Values estimated by a neural network for possibly hypothetical materials

| compound | functional | remark | predicted Tauc gap [eV] |
|---|---|---|---|
| amorphous Y-Zr-Al-O (cation ratio Y:Zr:Al = 75:16:9) | ML-r2SCAN with HSE06's shift | a learned potential made the glass; this method failed a lab check | 5.34 |
| amorphous La59Hf33Co8 oxynitride with 10% N | ML-r2SCAN with HSE06's shift | a learned potential made the glass; this method failed a lab check | 3.86 |
| amorphous silicon-antimony-selenium (7 at.% Si, 32 at.% Sb and 61 at.% Se) | ML-r2SCAN with HSE06's shift | a learned potential made the glass; this method failed a lab check | 1.54 |
| amorphous Ta-Ga-Zr-O (cation ratio Ta:Ga:Zr = 75:14:11) | ML-r2SCAN with HSE06's shift | a learned potential made the glass; this method failed a lab check | 4.74 |
| amorphous tantalum-indium-antimony-selenium (26 at.% Ta, 18 at.% In, 28 at.% Sb and 28 at.% Se) | ML-r2SCAN with HSE06's shift | a learned potential made the glass; this method failed a lab check | 1.15 |
| amorphous Si₂₆.₁Ta₆.₂B₂.₁O₅₅.₉N₉.₉ | ML-r2SCAN with HSE06's shift | a learned potential made the glass; this method failed a lab check | 4.40 |
| amorphous titanium-arsenic-tellurium (10 at.% Ti, 24 at.% As and 66 at.% Te) | ML-r2SCAN with HSE06's shift | a learned potential made the glass; this method failed a lab check | 0.74 |
| amorphous P₃Se₇ | ML-r2SCAN with HSE06's shift | a learned potential made the glass; this method failed a lab check | 1.68 |
| amorphous germanium-tellurium-selenium (23 at.% Ge, 21 at.% Te and 56 at.% Se) | ML-r2SCAN with HSE06's shift | a learned potential made the glass; this method failed a lab check | 1.27 |
| amorphous B-Si-O (cation ratio B:Si = 72:28) | ML-r2SCAN with HSE06's shift | a learned potential made the glass; this method failed a lab check | 8.08 |
| amorphous Si-Na-Al-O (cation ratio Si:Na:Al = 53:37:10) | ML-r2SCAN with HSE06's shift | a learned potential made the glass; this method failed a lab check | 5.79 |
| amorphous W42Zr34Y24 oxide | ML-r2SCAN with HSE06's shift | a learned potential made the glass; this method failed a lab check | 4.28 |
| amorphous lanthanum-antimony-selenium (22 at.% La, 47 at.% Sb and 31 at.% Se) | ML-r2SCAN with HSE06's shift | a learned potential made the glass; this method failed a lab check | 1.00 |
| amorphous Ti₃₂.₅Y₆.₂O₃₅.₆N₂₅.₈ | ML-r2SCAN with HSE06's shift | a learned potential made the glass; this method failed a lab check | 3.06 |
| amorphous germanium-tellurium-selenium (45 at.% Ge, 20 at.% Te and 35 at.% Se) | ML-r2SCAN with HSE06's shift | a learned potential made the glass; this method failed a lab check | 0.70 |
| amorphous Bi-Al-P-O (cation ratio Bi:Al:P = 72:21:7) | ML-r2SCAN with HSE06's shift | a learned potential made the glass; this method failed a lab check | 3.37 |